Estimated by a model fitted to DFT

ML-predicted DFT-HSE06 predicts that a boron-on-hafnium substitution next to an arsenic-on-oxygen substitution in monoclinic hafnium dioxide (remark: shallow levels aren't counted) has a (2-/0) level relative to the valence band maximum of 2.95 eV.